Estimated by a model fitted to DFT

Q: What does ML-estimated HSE06 give for a nearest-neighbor pair of a missing hafnium atom and a hafnium vacancy in HfO2 (Pca21) (remark: shallow levels aren't counted)?
A: The -2/-4 thermodynamic level (from VBM) is 2.13 eV.